* As1 Cs3 S10 U2 (space group P1, no. 1): ML-HSE predicted VBM–CBM gap 2.10 eV
* CsNi(CO3)2 (space group C2/c): ML-HSE predicted VBM–CBM gap 0.09 eV
* As20H42S2 (space group P-1): ML-HSE predicted VBM–CBM gap 2.85 eV
* TlAgCoCl4 (space group I-4): ML-HSE predicted VBM–CBM gap 3.77 eV
* C20H30MnN16O4Te2 (space group P-1): ML-HSE predicted VBM–CBM gap 2.97 eV
* Ba3 N1 Pb1 (space group Pm-3m, no. 221): ML-HSE predicted VBM–CBM gap 0.00 eV
* Bi2 F1 In1 S4 (space group C2/m, no. 12): ML-HSE predicted VBM–CBM gap 2.23 eV
* Pb(OH)Br (space group Pnma): ML-HSE predicted VBM–CBM gap 4.10 eV
* Pd1 S2 (space group R-3m, no. 166): ML-GW (G0W0@r²SCAN) predicted VBM–CBM gap 0.90 eV
* MnInCrS4 (space group P4122): ML-HSE predicted VBM–CBM gap 1.94 eV
* Co1 Ga3 O24 W4 Y4 (space group P1, no. 1): ML-GW (G0W0@r²SCAN) predicted VBM–CBM gap 2.79 eV
* Ba1 O5 S1 Sr1 (space group C2/m, no. 12): ML-HSE predicted VBM–CBM gap 6.00 eV
* S3 Se5 W4 (space group R3m, no. 160): ML-HSE predicted VBM–CBM gap 1.14 eV
* Cu1 P1 Si1 Ti1 (space group P4/nmm, no. 129): ML-HSE predicted VBM–CBM gap 0.00 eV
* GaB2P3 (space group P21): ML-HSE predicted VBM–CBM gap 1.32 eV
* In3 O12 W1 Y3 (space group C2/c, no. 15): ML-evGW0 predicted VBM–CBM gap 4.52 eV
* Co3 F7 O2 Sr1 (space group P-3m1, no. 164): ML-HSE predicted VBM–CBM gap 3.64 eV
* N2 S5 Zr4 (space group Cm, no. 8): ML-HSE predicted VBM–CBM gap 1.69 eV
* Li1 Rh1 Si1 Ti1 (space group I4cm, no. 108): ML-HSEsol predicted VBM–CBM gap 1.14 eV
* Nb2 S4 Te2 V1 (space group P3m1, no. 156): ML-HSE predicted VBM–CBM gap 0.00 eV
* O25 P6 Sn5 (space group R-3, no. 148): ML-HSE predicted VBM–CBM gap 5.32 eV
* Cu1 Ge3 P3 (space group Pmc2<sub>1</sub>, no. 26): ML-DD-r²SCANH with spin-orbit coupling predicted VBM–CBM gap 0.99 eV
* In2 K1 O5 Pb1 Tl1 (space group P-1, no. 2): ML-HSE predicted VBM–CBM gap 2.42 eV
* O56 Sb1 V15 Zr8 (space group R3, no. 146): ML-HSE predicted VBM–CBM gap 4.20 eV